Machine-learning estimates, not calculations

Formula	Functional	Remark	Work of separation [J/m²]
Fm-3m Co2MnAl(111) on Fm-3m Pt(111)	ML-predicted r2SCAN+rVV10	-	5
cubic CoSi2(110) grown on α-Li3N(10-10)	ML-predicted r2SCAN+rVV10	this method failed a lab check: work of separation	1.5